Estimates from a network trained on simulations for real and hypothetical materials (not first-principles results).

At the ML-r2SCAN+rVV10 with HSE06 band edges level, a ZnGeP2(110)/BiNbO4(010) junction shows a valence offset (film less substrate) of 1.9 eV.
At the ML-r2SCAN level, monoclinic DySnO3Cl (C2/m) shows a static dielectric constant of 11.
At the ML-r2SCAN level, the (20-1) surface plane of monoclinic Sr4Ni3Ga5O16 (C2/m) shows a surface energy of 1.1 J/m2.
At the ML-r2SCAN level, amorphous Fe–Y–B alloy (64 at.% Fe, 23 at.% Y and 13 at.% B) (remark: a learned potential made the glass) shows a density of 6.2 g/cm³.
According to ML-HSE06, a-As–Sb–Se–S (8 at.% As, 13 at.% Sb, 12 at.% Se and 67 at.% S) (remark: a learned potential made the glass) has an estimated gap without tail states of 2.2 eV.
At the ML-r2SCAN+rVV10 level, La2BiO2(101) on top of Fe(110) (remark: this method failed a lab check) shows a work of separation of 1.9 J/m².
At the ML-HSE06+D3 level, rhombohedral InSeBr (R3m) shows a static dielectric constant of 10.
According to ML-r2SCAN+rVV10, a Td-MoTe2 contact to 1L-WSi2N4 has a unrelaxed work of separation of 0.3 J/m².
According to ML-r2SCAN+rVV10, Cmcm TaB(010) on P63/mmc PtSn(10-10) (remark: this method failed a lab check) has a work of separation of 3.3 J/m².
At the ML-r2SCAN level, tetragonal CsRb2HgH5 (I4/mcm) shows an electron effective mass of 0.6 m_e.
At the ML-r2SCAN level, cubic BiPdP (P213) shows a formation energy of -0.2 eV/atom.
According to ML-r2SCAN+rVV10, monoclinic C4H6O6S (P21/c) has a hole mass of 8 m_e.
At the ML-r2SCAN+rVV10 with HSE06 band edges level, a Ru(0001) contact to 1L-HfS2 (remark: this method failed a lab check) shows an electron barrier of 0.4 eV.
According to ML-r2SCAN, Lu6Mo2Fe9Al (P-3m1) has an estimated band gap of 0.0 eV.
According to ML-r2SCAN, cubic U4Os7Si6 (Im-3m) has a bulk modulus of 218 GPa.
According to ML-r2SCAN, Zn and Mg on each other's sites in MgZnGe2P4 (I-4) (charge: 0) has an energy to exchange two nearby atoms of -0.1 eV.
At the ML-r2SCAN+rVV10 with HSE06 band edges level, Sr2Si(100) with an Ir(111) overlayer (remark: this method failed a lab check) shows an electron barrier of 0.2 eV.
At the ML-r2SCAN+rVV10 level, Ir(110) on top of Rb2Se3(010), coincidence cell 2 (remark: this method failed a lab check) shows a work of separation of 2.1 J/m².
According to ML-HSE06, a-Ge–As–Te–Se (29 at.% Ge, 35 at.% As, 26 at.% Te and 10 at.% Se) (remark: a learned potential made the glass) has an estimated gap without tail states of 1.5 eV.
According to ML-r2SCAN, the (01-15) surface plane of rhombohedral Ga3Fe8Ru9Pt3Au (R-3m) has a work function of 4.7 eV.
According to ML-r2SCAN, the (10-14) surface plane of rhombohedral As3Pd2 (R-3) has a work function of 4.9 eV.
According to an ML model of a dielectric-dependent hybrid + spin-orbit coupling, KTaO3/La0.5Y0.5ScO3 on BaTiO3(001) (remark: this method failed a lab check) has a hole barrier from the first layer into the second of -0.1 eV.
At the ML model of the study of a defect (r2SCAN, against HSE06's band edges) level, F(i) in orthorhombic Ta3N5 (remark: further charges may be stable) shows a defect's formation energy in mid-gap, under the growth that favours it of 2.1 eV.
At the ML-r2SCAN+rVV10 level, Cu3Au(111) on top of monoclinic tungsten trioxide-structured WO3(001) (remark: this method failed a lab check) shows a work of separation of 0.7 J/m².